# Output of a DFT surrogate (not calculations)

crystal	symmetry	method	Pugh's ratio B/G
AgLiO	I4/mmm, #139	ML-r2SCAN	2.71
Ag3Au8Cu7Ga14S30	P2, #3	ML-r2SCAN	2.86
F8Mo2Sr	Immm, #71	ML-r2SCAN+U	2.73
AgBi4Sm	F-43m, #216	ML-r2SCAN	4.69
Pd6Sr5	Cmmm, #65	ML-r2SCAN	2.31
AgAu6Ba2	P6/mmm, #191	ML-r2SCAN	3.87
Sr3PaRuO7	I4mm	ML-r2SCAN	2.29
Mg2BeTe2MoO12	P21212	ML-r2SCAN	1.86
Ba3Al2N4	Pnna	ML-r2SCAN	2.43
Te4Mo4AuSe6	Pmm2	ML-r2SCAN+rVV10	1.79
F10PuRb4	P4/m, #83	ML-r2SCAN	2.54
AlLaPdZr	R3m, #160	ML-r2SCAN	2.98
InS3Se3SmSr	Pnma, #62	ML-r2SCAN+rVV10	1.71
Sr12ScY3	P4/mmm	ML-r2SCAN	1.77
B2N3Th3	P2/m, #10	ML-r2SCAN	1.79
Ag7CuF12	R-3	ML-r2SCAN+U	4.81
TiNiSi-type PdSbYb	-	ML-r2SCAN	2.41
ordered Sn0.75Ge0.25Te	I-43m, #217	ML-r2SCAN+rVV10	1.55
In5Pt6Zn	P2/m, #10	ML-r2SCAN	3.60
CoGaMg2	P6_3/mmc, #194	ML-r2SCAN	1.69
Cr4InCo3F24	C2/m	ML-r2SCAN+U	1.76
AlGeTi4	I422, #97	ML-r2SCAN	1.50
Ga9Mg2Nb	P4/mmm, #123	ML-r2SCAN	3.32
MnNi2Ta	I4/mmm, #139	ML-r2SCAN	2.24
C10H16N2S4	P-1, #2	ML-r2SCAN+rVV10	2.08
LaP2Ru2	I4/mmm, #139	ML-r2SCAN	1.87
Ag3CrO18S2V3	P-1, #2	ML-r2SCAN	2.80
Pt2Ru3V3	Pmmm, #47	ML-r2SCAN	1.93
Ba3S2Se	P-43m	ML-r2SCAN+rVV10	2.31
BCa8Ge12MgRh15	R-3m, #166	ML-r2SCAN	2.09
ordered Ca0.75Ba0.25Pt	P4/mmm, #123	ML-r2SCAN	2.68
La8NiSb2	C2/m, #12	ML-r2SCAN	2.19